Surrogate-model predictions

Crystal & Theory & Work of separation per unit area [J m-2] \\
\hline
R$\bar{3}$c NdAlO$_3$ (11$\bar{2}$0) on a R$\bar{3}$c LaAlO$_3$ (10$\bar{1}$4) substrate & ML-estimated r2SCAN+rVV10 & 3.51 \\
Pm$\bar{3}$m NbIr$_3$ (100) on a Pm$\bar{3}$m CuAu$_3$ (100) substrate & ML-estimated r2SCAN+rVV10 & 5.06 \\
I4/m Ti5Te4(100) on P63/mmc Cr2AlC(0001) & ML-estimated r2SCAN+rVV10 & 1.84 \\
Fm-3m Ir(100) on Im-3m W(111) & ML-estimated r2SCAN+rVV10 & 6.06 \\